{"compound": "Sn-S-Te-Ge glass (29 at.% S, 23 at.% Te and 17 at.% Ge, balance Sn)", "method": "ML-r2SCAN with HSE06's shift", "remark": "a learned potential made the glass; this method failed a lab check", "predicted band gap energy by the Tauc method [eV]": 0.72}
{"compound": "rhombohedral RhBO3(01-12) surface", "space_group": "R-3c", "system": "from the bulk band edges", "method": "ML-hybrid DFT (HSE06)", "IP [eV]": 7.78}
{"compound": "silicon scandium lanthanum tantalum oxide glass (Si0.49Sc0.21La0.2Ta0.1O1.845)", "method": "ML-DFT (r2SCAN)", "remark": "a learned potential made the glass", "predicted band gap including tail states [eV]": 4.29}
{"compound": "Ru(0001)/GaN(11−20) stack", "method": "ML-r2SCAN+rVV10 with HSE06 band edges", "n-type Schottky barrier height [eV]": 1.34}
{"compound": "AlF3(01-12)/La2O2Se(0001)", "method": "ML-r2SCAN+rVV10 with HSE06 band edges", "Ev(AlF3) - Ev(La2O2Se) [eV]": -6.32}
{"compound": "tetragonal Sr11Sc6PdSe6 (strontium scandium palladium selenide)", "space_group": "I4/mmm", "method": "ML-DFT (r2SCAN)", "K0 [GPa]": 33.1}
{"compound": "MnGa3S8", "space_group": "P-6m2", "method": "ML-r2SCAN+rVV10", "remark": "without LO-TO splitting", "highest optical phonon frequency at Γ [cm-1]": 436}
{"compound": "Mo2RhB2", "space_group": "Pnnm", "system": "(221) surface", "method": "ML-RPBE", "H adsorption energy (RPBE) [eV]": -0.63}
{"compound": "tetragonal Ag2HgGeSe4", "space_group": "I-42m", "method": "ML-DFT (r2SCAN)", "average linear thermal expansion coefficient at room temperature [10⁻⁶/K]": 6.3}
{"compound": "Cd15GeSe16", "space_group": "I-43m", "method": "ML-hybrid DFT (HSE06)", "E_form [eV per atom]": -0.68}
{"compound": "TiB(001)/BaGeO3(001) interface", "method": "ML-r2SCAN+rVV10 with HSE06 band edges", "remark": "this method failed a lab check", "n-type Schottky barrier height [eV]": 0.17}
{"compound": "monoclinic ordered Mg0.5Zn0.5Te0.1875Se0.75S0.0625(20-3) surface", "space_group": "C2", "method": "ML-DFT (r2SCAN)", "surface energy γ [J/m^2]": 0.46}
{"compound": "trigonal Mg3S4 (magnesium sulfide)", "space_group": "P-3m1", "system": "fluorine atom occupying a sulfur lattice site (F_S)", "method": "ML-DD-RSH-CAM", "remark": "further charges may be stable", "acceptor ionization energy (0/-) [eV]": 2.00}
{"compound": "Sn(100)/BAs(110) stack", "method": "ML-r2SCAN+rVV10", "remark": "this method failed a lab check", "interface separation energy [J/m^2]": 1.08}
{"compound": "CuAu(101)/Zr-terminated SrZrO3(101) stack", "method": "ML-r2SCAN+rVV10 with HSE06 band edges", "n-type Schottky barrier height [eV]": 2.29}
{"compound": "tetragonal Al7V23Ga14Ni9Ir14Pd8", "space_group": "P4mm", "method": "ML-DFT (r2SCAN)", "plasma frequency [eV]": 2.13}
{"compound": "cubic Cu-Ag compound CuAg", "space_group": "Pm-3m", "system": "interstitial copper diffusion, path: the easiest", "method": "ML-r2SCAN on a learned potential's paths", "migration energy barrier [eV]": 0.13}
{"compound": "monoclinic Cs2Rb4Sc3Be2CuO11", "space_group": "C2/m", "method": "ML-DFT (r2SCAN)", "effective mass of a hole (m*h) [m_e]": 5.3}
{"compound": "orthorhombic NaSnSbS5", "space_group": "Cmme", "method": "ML-r2SCAN+rVV10", "predicted band gap [eV]": 1.14}
{"compound": "orthorhombic Ca2Hf9Ge2Au3", "space_group": "Cmcm", "method": "ML-DFT (PBEsol)", "E_form [eV per atom]": -0.44}
{"compound": "Cr(110) on YF3(001) (β-YF3 structure)", "method": "ML-r2SCAN+rVV10 with HSE06 band edges", "n-type Schottky barrier height [eV]": 3.56}
{"compound": "lanthanum silicon strontium titanium oxide glass (La0.4Si0.29Sr0.24Ti0.07O1.56)", "method": "ML-DFT (r2SCAN)", "remark": "a learned potential made the glass", "predicted band gap including tail states [eV]": 3.89}
{"compound": "cubic holmium hydride oxide", "space_group": "F-43m", "method": "ML-DFT (r2SCAN)", "electron band mass [m_e]": 0.72}
{"compound": "rhombohedral Cs2Pd3SnSe6 (cesium palladium tin selenide)", "space_group": "R-3m", "system": "potassium atom occupying a cesium lattice site (K_Cs)", "method": "ML-r2SCAN+rVV10 with HSE06 band edges", "remark": "further charges may be stable", "acceptor ionization energy (0/-) [eV]": 1.61}